Crystal & Space group & System & Method & Remark & Donor level (1+/0) above Ev [eV] \\
\hline
Mg2GeS4 & Pnma & Ge on Mg's site & ML-HSE06 hybrid DFT & further charges may be stable & 1.29 \\
Bi3In4S10 & P-1 & bismuth-on-indium antisite & ML-r²SCAN+rVV10 with HSE06 band edges & further charges may be stable & 0.54 \\
MgZn3O4 & Pmn21 & magnesium-site aluminum & ML-DD-RSH-CAM & further charges may be stable & 4.76 \\
In2AlN3 & Cmc21 & indium-site hafnium & ML-HSE06 hybrid DFT & further charges may be stable & 2.07 \\
BeAl2C2 & P-4m2 & aluminum interstitial & ML-HSE06 hybrid DFT & further charges may be stable & 1.56 \\
WMoSe4 & P-6m2 & tungsten-site chromium & ML-r²SCAN+rVV10 with HSE06 band edges & further charges may be stable & 0.16 \\
MgSiN2 & P63/mmc & nitrogen-site sulfur & ML-HSE06 hybrid DFT & further charges may be stable & 4.71 \\
Cd2SnGeP4 & I-4 & vacant tin site & ML-HSE06 hybrid DFT & further charges may be stable & 0.50 \\
Ag2In2Te3S & C2 & silver-site barium & ML-r²SCAN+rVV10 with HSE06 band edges & further charges may be stable & 1.07 \\
RbNaMoO4 & Cc & sodium-site nickel & ML-r²SCAN with HSE06 band edges & further charges may be stable & 3.82 \\
LiBa4BiTe3 & Pmmn & vacant tellurium site & ML-r²SCAN+rVV10 with HSE06 band edges & further charges may be stable & 1.34 \\
Ge2SiAs3 & C2/m & arsenic-site selenium & ML-r²SCAN+rVV10 with HSE06 band edges & further charges may be stable & 1.02 \\